Machine-learning estimates, not calculations

bixbyite O3Y2 [Ia-3], interstitial N diffusion, singly positive / surrogate HSE06 / migration barrier: 2.06 eV
SiC [F-43m], Mn migration by the vacancy mechanism, 3C, on C's site, paired with a vacancy of C, charge +2 / ML-estimated r2SCAN / migration barrier: 5.9 eV